# Predictions of a model fitted to DFT for real and hypothetical materials

Task: estimate the ML-r2SCAN result for BaCu2 (C2/m).
Answer: lowest plasma frequency 2.58 eV

Task: estimate the ML-r2SCAN result for MgTa6In4Ag10 (P-1).
Answer: lowest plasma frequency 2.90 eV